Within ML-r²SCAN+rVV10, a (112) slab of tetragonal BaRuAs (P4/nmm, tetragonal) is found to have a work function φ of 2.83 eV.
a-As₆₅Se₃₅ (at.%) was studied in an ML model of a learned potential, where its dens. equals 4.36 g/cm^3.